Estimates for ideal, clean interfaces

Q: What does ML-r2SCAN+rVV10 give for Im-3m Li(111) on C2/c Pd5B2(201)?
A: The work of separation is 2.82 J/m2.

Task: estimate the ML-r2SCAN+rVV10 result for the orthorhombic perovskite barium titanate (100)/P-AuBr(001) interface.
Answer: work of separation 0.45 J/m2

Task: estimate the ML-r2SCAN+rVV10 result for cobalt aluminide (110) on Zr-terminated orthorhombic perovskite-type strontium zirconate (101) (remark: this method failed a lab check: a work of adhesion's change between two substrates).
Answer: work of separation 1.68 J/m2

Task: estimate the ML-r2SCAN+rVV10 result for the hexagonal rhenium(10-11)/tetragonal tantalum dioxide (101) interface.
Answer: work of separation 3.84 J/m2

Q: What does ML-r2SCAN+rVV10 give for the tetragonal thorium oxysulfide (001)/cubic sodium selenide (111) interface?
A: The work of separation is 0.29 J/m2.

Task: estimate the ML-r2SCAN+rVV10 result for the face-centered cubic platinum(100)/MgCu2-type ZrW2(100) interface.
Answer: work of separation 6.31 J/m2

Task: estimate the ML-r2SCAN+rVV10 result for P63/mmc Zr(10-10) on P-6m2 LiPd(0001).
Answer: work of separation 3.92 J/m2

Q: What does ML-r2SCAN+rVV10 give for the orthorhombic Pt2Ge3(001)/cubic rubidium auride (110) interface (remark: this method failed a lab check: work of separation)?
A: The work of separation is 1.09 J/m2.

Q: What does ML-r2SCAN+rVV10 give for Fd-3m LiZn(100) on P63/mmc Sr(0001)?
A: The work of separation is 1.06 J/m2.

Q: What does ML-r2SCAN+rVV10 give for the orthorhombic niobium monoboride (010)/cubic indium antimonide (110) interface (remark: this method failed a lab check: work of separation)?
A: The work of separation is 2.63 J/m2.

Q: What does ML-r2SCAN+rVV10 give for I4/mmm Pt2Si(101) on P-3m1 CaZn2As2(0001) (remark: this method failed a lab check: work of separation)?
A: The work of separation is 1.8 J/m2.

Q: What does ML-r2SCAN+rVV10 give for calcium(111) on rutile-type ruthenium dioxide (101) (remark: this method has passed no lab check, and failed one on pairs that react)?
A: The work of separation is 3.43 J/m2.

Q: What does ML-r2SCAN+rVV10 give for the tetragonal molybdenum disilicide (001)/tetragonal PdHg(101) interface?
A: The work of separation is 2.62 J/m2.

Task: estimate the ML-r2SCAN+rVV10 result for yttrium(0001) on silicon carbide (11−20) (4H type) (remark: this method failed its lab check).
Answer: work of separation 3.34 J/m2

Task: estimate the ML-r2SCAN+rVV10 result for the rhombohedral Pt3Te4(0001)/cubic MgAu(111) interface.
Answer: work of separation 0.99 J/m2

Q: What does ML-r2SCAN+rVV10 give for I4/mcm Ta5Si3(110) on Ama2 Sr2SnS4(100) (remark: this method failed a lab check: work of separation)?
A: The work of separation is 2.21 J/m2.